# Approximate values from a learned model

With ML-r2SCAN+rVV10, we obtain for an orthorhombic NiSi(001)/tetragonal AgIn₅Se₈(001) stack (remark: this method failed a lab check) an interface separation energy of 0.9 J/m2. Calculations on interstitial H in LiTaO2 [P63/mmc] (in the growth that favours it most) with ML-r2SCAN with HSE06 band edges (remark: further charges may be stable) yield a formation energy (EF = Eg/2) of 2.9 eV.